Estimates for ideal, clean interfaces

Compound, Theory, Remark, Work of separation [J/m²]
Cu(001) on Mo5Si3(101) (W5Si3 structure), surrogate r2SCAN+rVV10, "this method has passed no lab check, and failed one on pairs that react", 3.57
Ti(101̄0) grown on BiOI(001), surrogate r2SCAN+rVV10, this method failed a lab check: work of separation, 0.98
Pt(001) on a Ti₂N(101) (anti-rutile structure) substrate, surrogate r2SCAN+rVV10, "this method has passed no lab check, and failed one on pairs that react", 4.68
SrRuO₃(100) grown on Ta₂C(011̄1), surrogate r2SCAN+rVV10, -, 3.68
Pd(001) on an YVO₄(110) (zircon structure) substrate, surrogate r2SCAN+rVV10, this method failed a lab check: a work of adhesion's change between two substrates, 0.98
Fm-3m Cu(110) on Pa-3 PtAs2(100), surrogate r2SCAN+rVV10, this method failed a lab check: work of separation, 2.27
LaH₂(111) grown on Ag₂BaSnS₄(100), surrogate r2SCAN+rVV10, this method failed a lab check: work of separation, 1.66
YOF(0001) grown on AgCuS(001), surrogate r2SCAN+rVV10, -, 0.46
Os(0001) grown on P(010), surrogate r2SCAN+rVV10, this method failed a lab check: work of separation, 2.31
Pm-3m TbZn(100) on Pm-3m FeRh(111), surrogate r2SCAN+rVV10, -, 3.89
Y₂BiO₂(103) grown on GaAs(110), surrogate r2SCAN+rVV10, this method failed a lab check: work of separation, 0.75
ZrRh₃(100) grown on PrOI(001), surrogate r2SCAN+rVV10, this method failed a lab check: work of separation, 1
P4/mmm CuAu(110) on Pm-3m YMg(110), surrogate r2SCAN+rVV10, -, 2.98
PtIn₂(110) grown on ZrSiS(001), surrogate r2SCAN+rVV10, -, 0.71
orthorhombic CsPbBr₃(010) grown on PtP₂(110), surrogate r2SCAN+rVV10, -, 0.6
Fm-3m DyH2(111) on Fddd TiGe2(010), surrogate r2SCAN+rVV10, -, 1.65